Learned estimates of DFT results for possibly hypothetical materials (not calculations):

## monolayer SnSe2 on Pb(111)
ML-r2SCAN+rVV10 with HSE06 band edges results
remark: this method failed a lab check
electron barrier: 0.05 eV